Surrogate-model predictions for real and hypothetical materials (not calculations).

With ML-HSE, we obtain for La2Y2TiMnSn2Se12 (P1) a predicted band gap of 1.1 eV.
With ML-r²SCAN, we obtain for La4Zn8Sn (R-3) a plasma frequency of 2.5 eV.
With ML-r2SCAN0, we obtain for Al4Nd6O15 (R3) a static dielectric constant of 23.
With ML-r²SCAN, we obtain for amorphous 88.9GeO2-11.1Bi2O3 (mol%) (remark: a learned potential made the glass) a static dielectric constant of 9.
Calculations on amorphous 50Al2O3-46.2CaO-3.8P2O5 (mol%) with ML-r2SCAN+rVV10 (remark: a learned potential made the glass) yield a Young's modulus of 101 GPa.
Calculations on double-layer YBr3 with ML-r2SCAN+rVV10 (remark: this method failed a lab check) yield a work of separation of 0.16 J/m².
Calculations on Nb3Mn4Al (P4/mmm) with ML-BEEF-vdW yield a formation energy of -0.2 eV/atom.
Calculations on a dititanium carbide(111) slab (Pbcn) with ML-r²SCAN yield an adsorption energy of S by r2SCAN of -3.9 eV.